Approximate values from a learned model for possibly hypothetical materials

At the ML-r²SCAN level, CaTa2Ga4 (I4/mmm) shows a shear modulus of 69 GPa. According to ML-r²SCAN, Ba10Mg8Zn2Ga8Au9 (C2/m) has a shear modulus of 17.0 GPa. According to ML-r²SCAN, KFe6Ga6 (Immm) has a shear modulus of 48.6 GPa. According to ML-r²SCAN, Ca2Nb2O7 (Cmc2_1) has a shear modulus of 62 GPa. According to ML-r²SCAN, DyTaFe10Ge6Ir6 (I-42m) has a shear modulus of 59 GPa. According to ML-r2SCAN+rVV10, C14H8MnF4N4O4 (P-1) has a shear modulus of 8.1 GPa. At the ML-r²SCAN level, La2Cu3Au2 (C2/m) shows a shear modulus of 22.6 GPa. At the ML-r²SCAN level, NiPaOF5 (P-1) shows a shear modulus of 27.3 GPa. At the ML-r2SCAN+rVV10 level, ordered BaMg3Se2.4S1.6 (P-42m) shows a shear modulus of 23.2 GPa. At the ML-r²SCAN level, Li2CdSi (F-43m) shows a shear modulus of 38.7 GPa. According to ML-r2SCAN+U, Ti23ZnBiPt2O51 (R-3) has a shear modulus of 84 GPa. At the ML-r2SCAN+rVV10 level, ordered Hg0.5Mg0.5Te (Pna2_1) shows a shear modulus of 12.7 GPa.